Properties predicted by machine learning for possibly hypothetical materials (not first-principles results).

formula, space group, functional, reflectivity at 550 nm [%]
GeNSc3, "Cmcm, No. 63", ML-r²SCAN, 38.6
Au9La8Sr6Y, "F-43m, No. 216", ML-r²SCAN, 63.8
Fe3Pd15Th2, "P4/mmm, No. 123", ML-r²SCAN, 56.6
BeGa2Pt2, "P-62m, No. 189", ML-r²SCAN, 49.1
Au3Ba5, "I4/mcm, No. 140", ML-r²SCAN, 64.8
MgPd2Se2V, "P-3m1, No. 164", ML-r²SCAN, 38.7
RhSc2Si3, "Fmmm, No. 69", ML-r²SCAN, 50.8
AgInScZr, "C2221, No. 20", ML-r²SCAN, 47.2